Estimates for ideal, clean interfaces

formula & theory & remark & W_sep [J m-2] \\
\hline
Mg2PN3(100) deposited on RuGa2(001) & ML-r²SCAN+rVV10 & - & 1.2 \\
P4/mbm Nb3B2(111) on Pnma AlO2H(100) & ML-r²SCAN+rVV10 & this method failed a lab check: work of separation & 1.4 \\
Mo3Ga(111) deposited on boron arsenide (111)B & ML-r²SCAN+rVV10 & this method failed a lab check: work of separation & 3.7 \\
tin(100) on yttrium orthovanadate (110) (zircon structure) & ML-r²SCAN+rVV10 & this method failed a lab check: a work of adhesion's change between two substrates & 0.4 \\
dititanium nitride (110) deposited on cadmium bromide (0001) & ML-r²SCAN+rVV10 & this method failed a lab check: work of separation & 1.5 \\
cerium(111) on Hf-ended strontium hafnate (010) (orthorhombic perovskite structure) & ML-r²SCAN+rVV10 & this method failed a lab check: a work of adhesion's change between two substrates & 1.8 \\
Pm-3m YbIn(110) on Pnnm PtGe2(101) & ML-r²SCAN+rVV10 & - & 2.2 \\
LaNi2(100) deposited on hafnium dodecaboride (100) & ML-r²SCAN+rVV10 & - & 4.3 \\
LuPd(100) deposited on indium monoselenide (0001) (P-6m2) & ML-r²SCAN+rVV10 & this method failed a lab check: work of separation & 2.3 \\
P-3m1 Sc2C(0001) on R-3m TlBiS2(10-14) & ML-r²SCAN+rVV10 & this method failed a lab check: work of separation & 3 \\
PdCu3(100) deposited on bismuth tetratitanate (100) & ML-r²SCAN+rVV10 & this method failed a lab check: work of separation & 0.7 \\
Al3Sc(111) on silica(100) (rutile structure) & ML-r²SCAN+rVV10 & this method failed a lab check: a work of adhesion's change between two substrates & 0.4 \\
KDyS2(0001) deposited on Ba2ZnN2(101) & ML-r²SCAN+rVV10 & - & 1 \\
zinc(0001) deposited on disilicon dinitride oxide (110) & ML-r²SCAN+rVV10 & this method failed a lab check: work of separation & 1.3 \\
lanthanum monotelluride (100) deposited on NaErS2(0001) & ML-r²SCAN+rVV10 & this method failed a lab check: work of separation & 0.7 \\
magnesium fluoride (100) deposited on germanium selenide (001) & ML-r²SCAN+rVV10 & - & 0.2 \\
Fdd2 Y3Ge5(001) on F-43m CdS(110) & ML-r²SCAN+rVV10 & this method failed a lab check: work of separation & 0.8 \\
Pm-3m YB6(111) on P-3m1 Ba5Ta4O15(0001) & ML-r²SCAN+rVV10 & this method failed a lab check: work of separation & 0.9 \\
Ni(001) on ZnAl2O4(001) (spinel structure) & ML-r²SCAN+rVV10 & this method failed a lab check: a work of adhesion's change between two substrates & 1.6 \\
rubidium chloride (100) deposited on barium trisulfide (100) & ML-r²SCAN+rVV10 & - & 0.3 \\
silver metasilicate (011) deposited on platinum dioxide (110) & ML-r²SCAN+rVV10 & - & 1.2 \\
potassium niobate (010) deposited on selenium(10-10) & ML-r²SCAN+rVV10 & - & 0.3 \\
HgIn(10-14) deposited on nickel arsenide (10-11) & ML-r²SCAN+rVV10 & - & 1.9 \\
Mo3Ga(100) deposited on sodium lutetium sulfide (10-14) & ML-r²SCAN+rVV10 & this method failed a lab check: work of separation & 1.3 \\
sodium(110) on lithium phosphate (010) (lithiophosphate structure) & ML-r²SCAN+rVV10 & this method failed a lab check: a work of adhesion's change between two substrates & 0.4 \\
vanadium(111) deposited on tantalum disulfide (0001) & ML-r²SCAN+rVV10 & - & 3.1 \\
nickel(111) on zinc oxide (11−20) (wurtzite structure) & ML-r²SCAN+rVV10 & this method failed a lab check: a work of adhesion's change between two substrates & 1.8 \\
sodium(111) deposited on iron(110) & ML-r²SCAN+rVV10 & - & 1.6 \\
C2/c Cu6Sn5(001) on Fm-3m Au(110) & ML-r²SCAN+rVV10 & - & 2.3 \\
strontium fluoride (111) deposited on lanthanum oxysulfide (0001) & ML-r²SCAN+rVV10 & - & 1.3 \\
yttrium(0001) on W-ended tungsten carbide (0001) (tungsten carbide structure) & ML-r²SCAN+rVV10 & this method has passed no lab check, and failed one on pairs that react & 3.2 \\
YAg(100) deposited on titanium disilicide (001) (Cmcm) & ML-r²SCAN+rVV10 & - & 2.8 \\